Surrogate-model predictions

{"compound": "2H-tungsten(IV) selenide", "system": "complex formed by a missing W atom and substitutional Te on the Se site", "method": "ML-estimated HSE", "binding energy (energy released on pairing) for E_F at midgap [eV]": 0.58}
{"compound": "monoclinic gallium sesquioxide", "system": "complex formed by a Mn interstitial and substitutional Li on the Ga site", "method": "ML-estimated HSE", "binding energy (energy released on pairing) for Li(Ga)′′ + Mn(i)^{•} ⇌ (Li(Ga)-Mn(i))′ [eV]": 1.68}
{"compound": "α-aluminum(III) oxide", "system": "complex formed by a Li interstitial and a Cl interstitial", "method": "surrogate HSE", "remark": "shallow levels aren't counted", "(3+/2+) triple donor level above the valence band [eV]": 0.08}
{"compound": "BAs", "space_group": "F-43m", "system": "Hf migration by the vacancy mechanism, zinc-blende, on B's site, paired with a vacancy of B, charge +2", "method": "ML-estimated r²SCAN", "migration barrier [eV]": 3.79}
{"compound": "zincblende gallium monoarsenide", "system": "Mn hopping between interstitial positions, 3+ charge state", "method": "surrogate r²SCAN", "migration barrier [eV]": 0.85}
{"compound": "alpha-SnO", "space_group": "P4/nmm", "system": "Ga on O's site next to Zr on Sn's site", "method": "ML-predicted HSE", "remark": "shallow levels aren't counted", "(3+/+) transition level above the valence band [eV]": 0.32}
{"compound": "bixbyite yttrium sesquioxide", "system": "I hopping between interstitial positions, 1+ charge state", "method": "surrogate r²SCAN", "migration barrier [eV]": 1.34}
{"compound": "wurtzite aluminium nitride", "space_group": "P63mc", "system": "complex formed by an O interstitial and substitutional Fe on the Al site", "method": "ML-estimated HSE", "binding energy (energy released on pairing) for E_F at the VBM [eV]": 0.1}
{"compound": "monoclinic zirconium(IV) oxide", "system": "complex formed by a C interstitial and substitutional Ga on the Zr site", "method": "ML-predicted HSE", "binding energy (energy released on pairing) for Ga(Zr)′ + C(i)′′ ⇌ (Ga(Zr)-C(i))′′′ [eV]": 0.3}
{"compound": "c-diindium trioxide", "system": "complex formed by substitutional La on the In site and substitutional Be on the In site", "method": "ML-predicted HSE", "binding energy (energy released on pairing) for Be(In)′ + La(In)^{×} ⇌ (Be(In)-La(In))′ [eV]": 0.39}
{"compound": "hexagonal lanthanum sesquioxide", "system": "Se hopping between interstitial positions, 2+ charge state", "method": "ML-r²SCAN", "migration barrier [eV]": 1.29}
{"compound": "monoclinic hafnium(IV) oxide", "system": "complex formed by a Be interstitial and substitutional Sc on the Hf site", "method": "estimated HSE", "binding energy (energy released on pairing) for Sc(Hf)^{×} + Be(i)^{••} ⇌ (Sc(Hf)-Be(i))^{••} [eV]": 0.38}
{"compound": "wurtzite beryllium monoxide", "space_group": "P63mc", "system": "complex formed by a Co interstitial and substitutional Te on the O site", "method": "estimated HSE", "remark": "shallow levels aren't counted", "(5+/3+) transition level above the valence band [eV]": 0.16}
{"compound": "diamond (carbon)", "system": "complex formed by a Co interstitial and a substitutional B dopant", "method": "ML-predicted HSE", "binding energy (energy released on pairing) for B(C)′ + Co(i)^{×} ⇌ (B(C)-Co(i))′ [eV]": 0.29}
{"compound": "β-trisilicon tetranitride", "system": "vacancy-mediated Te diffusion on the N sublattice, 2+ charge state", "method": "surrogate r²SCAN", "migration barrier [eV]": 4.95}
{"compound": "indium gallium zinc oxide", "space_group": "P2/m", "system": "complex formed by substitutional Li on the Zn site and substitutional Be on the In site, atomically ordered alloy", "method": "estimated HSE", "remark": "shallow levels aren't counted", "(+/0) donor level above the valence band [eV]": 0.42}
{"compound": "BN", "space_group": "F-43m", "system": "Be on B's site next to Li on B's site", "method": "surrogate HSE", "remark": "shallow levels aren't counted", "(0/-) acceptor level below the conduction band [eV]": 4.87}
{"compound": "ZnS", "space_group": "F-43m", "system": "Al migration by the vacancy mechanism, zinc-blende, on Zn's site, paired with a vacancy of Zn, charge -1", "method": "ML-r²SCAN", "migration barrier [eV]": 1.63}
{"compound": "rhombohedral LaAlO3", "space_group": "R-3c", "system": "Ga on Al's site next to Si on O's site", "method": "ML-predicted HSE", "binding energy (energy released on pairing) for Ga(Al)^{×} + Si(O)′′ ⇌ (Ga(Al)-Si(O))′′ [eV]": 0.38}
{"compound": "magnesium monoxide", "space_group": "Fm-3m", "system": "complex formed by a Fe interstitial and substitutional Zr on the Mg site", "method": "ML-predicted HSE", "binding energy (energy released on pairing) for neutral defects [eV]": 0.71}
{"compound": "GeO2", "space_group": "P42/mnm", "system": "N migration by the vacancy mechanism, rutile, on O's site, paired with a vacancy of O, charge -1", "method": "surrogate r²SCAN", "migration barrier [eV]": 3.68}
{"compound": "diamond-cubic germanium", "system": "complex formed by a Fe interstitial and a substitutional Te dopant", "method": "ML-HSE", "binding energy (energy released on pairing) for Te(Ge)^{••} + Fe(i)^{×} ⇌ (Te(Ge)-Fe(i))^{••} [eV]": 0.06}
{"compound": "zincblende indium monophosphide", "system": "vacancy-mediated C diffusion on the P sublattice, 2- charge state", "method": "surrogate HSE", "migration barrier [eV]": 2.13}
{"compound": "rutile titanium(IV) oxide", "system": "Sb hopping between interstitial positions, 1- charge state", "method": "estimated r²SCAN", "migration barrier [eV]": 1.15}
{"compound": "tetragonal strontium titanium trioxide", "system": "complex formed by substitutional Fe on the Ti site and substitutional Fe on the Sr site", "method": "ML-HSE", "remark": "shallow levels aren't counted", "(2-/3-) triple acceptor level above the valence band [eV]": 3.22}
{"compound": "zinc-blende GaP", "space_group": "F-43m", "system": "Si on Ga's site next to Sn on Ga's site", "method": "surrogate HSE", "binding energy (energy released on pairing) for E_F at the VBM [eV]": -0.31}
{"compound": "4H-SiC", "space_group": "P63mc", "system": "P on C's site next to a vacancy of C", "method": "ML-predicted HSE", "binding energy (energy released on pairing) for P(C)^{•} + v(C)′ ⇌ (P(C)-v(C))^{×} [eV]": 1.39}
{"compound": "wurtzite gallium mononitride", "space_group": "P63mc", "system": "complex formed by substitutional Se on the N site and substitutional I on the N site", "method": "estimated HSE", "binding energy (energy released on pairing) for neutral defects [eV]": 0.01}
{"compound": "wurtzite ZnO", "space_group": "P63mc", "system": "C on O's site next to interstitial Li", "method": "surrogate HSE", "binding energy (energy released on pairing) for C(O)^{••••} + Li(i)^{•} ⇌ (C(O)-Li(i))^{•••••} [eV]": -1.24}
{"compound": "CuAu-I ordered InGaAs2", "system": "complex formed by substitutional F on the As site and substitutional Ag on the In site, atomically ordered alloy", "method": "estimated HSE", "binding energy (energy released on pairing) for E_F at the VBM [eV]": 1.27}
{"compound": "zincblende SiGe", "space_group": "F-43m", "system": "complex formed by substitutional S on the Si site and substitutional Be on the Ge site, atomically ordered alloy", "method": "estimated HSE", "binding energy (energy released on pairing) for neutral defects [eV]": 3.02}
{"compound": "ZrSiO4", "space_group": "I41/amd", "system": "Cd on Si's site next to P on Si's site", "method": "ML-predicted HSE", "remark": "shallow levels aren't counted", "(0/-) acceptor level below the conduction band [eV]": 4.93}